Rough figures, taken from calculations and perturbed at random

wurtzite GaN (space group P6₃mc, no. 186), Fe substitutional on Ga neighboring an In substitutional on Ga (Fe_Ga–In_Ga)
functional: approximate HSE06
transition level above valence band (+1/0): 0.14 eV

diamond cubic Si (space group Fd3̄m, no. 227), substitutional As impurity neighboring a native Si interstitial (As_Si–Siᵢ)
functional: approximate HSE06
remark: As_Si–Si_i(0) has rearranged away from the named sites
transition level above valence band (+1/0): 0.4 eV

zinc-blende SiGe (space group F-43m), As on Si's site next to a vacancy of Ge, an ordered alloy
functional: approximate HSE06
remark: As_Si–v_Ge(-2) can rearrange into a lower defect; As_Si–v_Ge(-3) can rearrange into a lower defect; at or just beyond a band edge in HSE06
transition level above valence band (-2/-3): 1.49 eV

zincblende GaP, vacancy on the Ga sublattice neighboring interstitial H (V_Ga–Hᵢ)
functional: approximate HSE06
transition level above valence band (0/-1): 0.87 eV

baddeleyite (ZrO₂), La substitutional on Zr neighboring a Sc substitutional on Zr (La_Zr–Sc_Zr)
functional: approximate HSE06
remark: the host may rearrange around La_Zr–Sc_Zr(+1); a lower state of La_Zr–Sc_Zr(+1) may be missing; the host may rearrange around La_Zr–Sc_Zr(0)
transition level above valence band (+1/0): 0.62 eV

α-CaF₂, La substitutional on Ca neighboring a vacancy on the Ca sublattice (La_Ca–V_Ca)
functional: approximate HSE06
remark: the host may rearrange around La_Ca–v_Ca(+1)
transition level above valence band (+1/0): 1.19 eV

monoclinic HfO₂ (space group P2₁/c, no. 14), Sn substitutional on Hf neighboring interstitial N (Sn_Hf–Nᵢ)
functional: approximate HSE06
transition level above valence band (+1/0): 2.59 eV

4H-SiC (space group P63mc), Be on Si's site next to Ti on Si's site
functional: approximate HSE06
transition level above valence band (0/-1): 0.79 eV

zincblende InP (space group F4̄3m, no. 216), P-on-In antisite defect neighboring a Zn substitutional on In (P_In–Zn_In)
functional: approximate HSE06
transition level above valence band (0/-1): 1.38 eV

molybdenite (MoS₂) (space group P6₃/mmc, no. 194), Cl substitutional on S neighboring a vacancy on the Mo sublattice (Cl_S–V_Mo)
functional: approximate HSE06
remark: Cl_S–v_Mo(-3) may not be converged
transition level above valence band (-2/-3): 1.35 eV

tetragonal rutile SnO₂, N substitutional on O neighboring a Sb substitutional on Sn (N_O–Sb_Sn)
functional: approximate HSE06
transition level above valence band (+1/0): 1.43 eV

beta-Si₃N₄, Al substitutional on Si neighboring a B substitutional on Si (Al_Si–B_Si)
functional: approximate HSE06
remark: the host may rearrange around Al_Si–B_Si(+1)
transition level above valence band (+1/0): 0.29 eV

sinoite (Si₂N₂O), N-on-O antisite defect neighboring an O-on-N antisite defect (N_O–O_N)
functional: approximate HSE06
transition level above valence band (0/-2): 4.52 eV

monoclinic HfZrO₄ (space group Pc, no. 7), Ga substitutional on Hf neighboring a Mg substitutional on Hf (Ga_Hf–Mg_Hf), ordered alloy phase
functional: approximate HSE06
remark: the host may rearrange around Ga_Hf–Mg_Hf(0); the host may rearrange around Ga_Hf–Mg_Hf(-1)
transition level above valence band (0/-1): 1.23 eV

monoclinic InGaZnO₄ (space group P2/m, no. 10), N substitutional on O neighboring a vacancy on the Ga sublattice (N_O–V_Ga), ordered alloy phase
functional: approximate HSE06
remark: the host may rearrange around N_O–v_Ga(+1); the host may rearrange around N_O–v_Ga(0)
transition level above valence band (+1/0): 2.44 eV

wurtzite AlN (space group P63mc), Hf on Al's site next to interstitial H
functional: approximate HSE06
remark: at or just beyond a band edge in HSE06
transition level above valence band (-1/-2): 6.19 eV

cuprite (Cu₂O), N substitutional on O neighboring a Na substitutional on Cu (N_O–Na_Cu)
functional: approximate HSE06
transition level above valence band (0/-1): 1.01 eV

hexagonal La₂O₃ (space group P3̄m1, no. 164), N substitutional on O neighboring a N substitutional on O (N_O–N_O)
functional: approximate HSE06
remark: N_O–N_O(+4) may not be converged; a level of N_O–N_O may be missing
transition level above valence band (+4/+3): 1.6 eV

Ge-I, substitutional S impurity neighboring interstitial O (S_Ge–Oᵢ)
functional: approximate HSE06
transition level above valence band (+1/0): 0.55 eV

tetragonal HfSiO₄ (space group I4₁/amd, no. 141), Si-on-Hf antisite defect neighboring a Ti substitutional on Hf (Si_Hf–Ti_Hf)
functional: approximate HSE06
transition level above valence band (-1/-2): 5.45 eV

zincblende CdTe, Cl substitutional on Te neighboring a P substitutional on Te (Cl_Te–P_Te)
functional: approximate HSE06
remark: the host may rearrange around Cl_Te–P_Te(+2)
transition level above valence band (+2/0): 0.19 eV

β-Ga₂O₃, Ca substitutional on Ga neighboring a vacancy on the Ga sublattice (Ca_Ga–V_Ga)
functional: approximate HSE06
remark: Ca_Ga–v_Ga(-3) may not be converged; Ca_Ga–v_Ga can rearrange into a lower defect
transition level above valence band (-1/-3): 2.63 eV

cubic GaAs, Se substitutional on As neighboring a Se substitutional on As (Se_As–Se_As)
functional: approximate HSE06
remark: the host may rearrange around Se_As–Se_As(0); at or just beyond a band edge in HSE06
transition level above valence band (+2/0): 1.36 eV

wurtzite ZnO (space group P63mc), Na on Zn's site next to a vacancy of Zn
functional: approximate HSE06
remark: the host may rearrange around Na_Zn–v_Zn(0)
transition level above valence band (0/-2): 1.57 eV

B1 MgO, N substitutional on O neighboring a N substitutional on O (N_O–N_O)
functional: approximate HSE06
remark: N_O–N_O(+4) may not be converged
transition level above valence band (+4/+3): 0.16 eV

h-BN (space group P63/mmc), Si on B's site next to Si on B's site
functional: approximate HSE06
transition level above valence band (+1/0): 2.89 eV

bixbyite In2O3 (space group Ia-3), C on O's site next to Ga on In's site
functional: approximate HSE06
transition level above valence band (+4/+3): 2.17 eV

cubic C (space group Fd3̄m, no. 227), substitutional As impurity neighboring a substitutional Be impurity (As_C–Be_C)
functional: approximate HSE06
transition level above valence band (+1/0): 1.21 eV

bixbyite Y₂O₃, Ca substitutional on Y neighboring a vacancy on the Y sublattice (Ca_Y–V_Y)
functional: approximate HSE06
remark: the host may rearrange around Ca_Y–v_Y(0); the host may rearrange around Ca_Y–v_Y(-1)
transition level above valence band (0/-1): 1.05 eV